Estimates from a network trained on simulations:

| formula | symmetry | system | theory | migration barrier Em [eV] |
|---|---|---|---|---|
| BAs4S7 | Pnma | S migration by the vacancy mechanism, charge: -2, path: the easiest | ML-r2SCAN+rVV10 on a learned potential's paths | 0.74 |
| Ni4GeMo2O10 | C2 | Ni diffusing interstitially, ion charge: 2, path: the easiest | ML-r2SCAN+U on a learned potential's paths | 1.03 |